Task: estimate the ML-DD-RSH-CAM result for Te on As's site in VBe16Ge15As32 (P-4) (remark: further charges may be stable).
Answer: (+1/0) defect level above the top of the valence band 1.06 eV